Surrogate-model predictions

## monoclinic ZrO2, Ta in place of one Zr atom beside Ta substituting for Zr
estimated HSE06 results
remark: shallow levels aren't counted
+2/+1 thermodynamic level (from VBM): 4.35 eV

## zinc-blende GaSb (F-43m), single Sc atom replacing Ga immediately neighbouring an interstitial F atom
ML-HSE06 results
remark: shallow levels aren't counted
+1/-1 thermodynamic level (from VBM): 0.07 eV

## polar orthorhombic HfO2, S_O-Fe_i complex
ML-HSE06 results
remark: shallow levels aren't counted
energy of the +5/+4 transition above the valence band top: 1.31 eV

## β-Ga2O3 (C2/m), Mo occupying one Ga site paired with one Ta atom in place of a host Ga atom at nearest-neighbour distance
surrogate HSE06 results
remark: shallow levels aren't counted
transition level for +1/0 relative to the VBM: 3.89 eV

## α-Al2O3, one Fe atom in an interstitial position adjacent to Ge on the Al sublattice
estimated HSE06 results
remark: shallow levels aren't counted
+4/+3 charge-state transition energy above the VBM: 0.97 eV

## diamond cubic Si (Fd-3m), nearest-neighbour configuration of Cu on the Si sublattice and a single H atom replacing Si
ML-estimated HSE06 results
remark: shallow levels aren't counted
transition level above valence band (0/-1): 0.35 eV

## 4H-carborundum, Cu at an interstitial site neighboring vanadium substituting for Si
estimated HSE06 results
remark: shallow levels aren't counted
trap level E_t − E_v (−/2−): 3.13 eV

## alpha-quartz SiO2 (P3221), C_Si-Te_O complex
surrogate HSE06 results
remark: shallow levels aren't counted
transition level above valence band (+2/+1): 1.48 eV

## bixbyite indium sesquioxide (Ia-3), interstitial vanadium adjacent to titanium substituting for indium
ML-estimated HSE results
remark: shallow levels aren't counted
E(3+/2+) - E_VBM: 1.98 eV

## zinc-blende GaAs (F-43m), Na interstitial beside a V_Ga vacancy
ML-predicted HSE06 results
remark: shallow levels aren't counted
0/-1 ionization level above the VBM: 0.1 eV

## zinc-blende GaP (F-43m), Zn_Ga-Mn_i pair
ML-predicted HSE06 results
remark: shallow levels aren't counted
transition level above valence band (0/-1): 1.74 eV

## hexagonal La2O3, P on La's site next to interstitial Fe
surrogate HSE06 results
remark: shallow levels aren't counted
transition level above valence band (+5/+4): 1.32 eV

## antiferrodistortive SrTiO3, Cu_i-F_i complex
ML-estimated HSE06 results
remark: shallow levels aren't counted
transition level above valence band (+1/0): 1.69 eV

## Si2N2O (Cmc21), Fe interstitial beside a Cr_i interstitial
ML-estimated HSE06 results
remark: shallow levels aren't counted
-1/-2 ionization level above the VBM: 6.24 eV